compound & symmetry & case & theory & remark & result \\
\hline
non-crystalline La2O3-Bi2O3-Al2O3 (19 mol% Bi2O3 and 11 mol% Al2O3, balance La2O3) & - & - & ML-r2SCAN+rVV10 & a learned potential made the glass & volumetric mass density 6.5 g/cm^3 \\
Hf5Ge2Si3O20 & I-4 & interstitial Cu & an ML model of the study of a defect (r2SCAN, against HSE06's band edges) & further charges may be stable & defect formation energy at mid-gap under the most favorable growth conditions 3.7 eV \\
Pt (001) in contact with NbC (001) & - & - & ML-r2SCAN+rVV10 & this method failed a lab check & interfacial work of separation 3.5 J m-2 \\
tellurium in copper at 500 K & - & - & ML-DFT-r2SCAN & - & ΔG_seg at grain boundaries -1.0 eV \\
amorphous SiO2/HfO2 with an oxide layer of 50% Sm and 50% Sr & - & - & ML-DFT-r2SCAN & a learned potential made the glass; this method failed a lab check; the HfO2 is largely crystalline & threshold voltage shift -0.89 V \\
CuAcSbH & P1, triclinic & - & ML-DFT-r2SCAN & - & predicted electronic band gap 0.4 eV \\
Na3Cd4 & Immm & - & ML-r2SCAN+rVV10 & - & shear modulus G 11 GPa \\
GaSeI & Pca21, orthorhombic & vacancy on the selenium sublattice & ML-DFT-HSE06 & further charges may be stable & (+1/0) donor level above the valence band 0.7 eV \\
SrZr3N4 & I4/mmm & - & ML-DFT-r2SCAN & - & predicted electronic band gap 0.0 eV \\
AlCuAsIrS3 & P-1, triclinic & substitutional oxygen on the sulfur site & ML-r2SCAN with HSE06 band edges & further charges may be stable & (+1/0) donor level above the valence band 0.2 eV \\
KHf2Si2BiSb2 & P3m1, trigonal & - & ML-DFT-r2SCAN & - & compression modulus 46 GPa \\
Cu & Fm-3m & dilute Sn solute & ML-DFT-r2SCAN & - & heat of solution ΔH_sol from the pure element 0.5 eV \\
lithium niobium oxide (Li2Nb4O11) & C2/m, monoclinic & (010)-oriented surface & ML-r2SCAN+U+rVV10 & - & ionization potential (IP) 7.2 eV \\
Sc3Mg3Pd2 intermetallic & P4/mmm, tetragonal & - & ML-DFT-r2SCAN & - & compression modulus 66 GPa \\
non-crystalline Te66Sb21Ga13 & - & - & ML-r2SCAN+rVV10 & a learned potential made the glass & volumetric mass density 5.7 g/cm^3 \\
non-crystalline ZrO2-TiO2-Ta2O5 (molar ratio 70.1:26.8:3.1) & - & - & ML-r2SCAN+rVV10 & a learned potential made the glass & elastic modulus 134 GPa \\
SrH2 & Pnma & - & ML-DFT-r2SCAN & without LO-TO splitting & highest optical phonon frequency at Γ 1113 1/cm \\
Si0.875Ge0.125/Si0.875Sn0.125 on Si0.375Ge0.625(001) & - & - & ML-HSE06 + SOC & this method failed a lab check & electron barrier from Si0.875Ge0.125 into Si0.875Sn0.125 0.2 eV \\
β′-NbRu (110)/trigonal SiO2 (10-10) junction & - & - & ML-r2SCAN+rVV10 & this method failed a lab check & interfacial work of separation 3.3 J m-2 \\
RbYSO3Cl2 & P-1, triclinic & (001)-oriented surface, from the bulk band edges & ML-DFT-HSE06 & - & ionization potential (IP) 7.7 eV \\
ZrSnGe2 & P4/nmm & - & ML-DFT-r2SCAN & - & α_V/3 at 300 K 13 ppm/K \\
SnSeO4F2 & P1, triclinic & - & ML-DFT-r2SCAN & - & m_h 7 m_0 \\
SrCa6O(PO4)4 & R-3m & (01-12) surface & ML-DFT-r2SCAN & - & specific surface energy 0.9 J m-2 \\
P-AuBr (001)/cubic AlAs (100) junction & - & - & ML-r2SCAN+rVV10 & this method failed a lab check & interfacial work of separation 0.3 J m-2 \\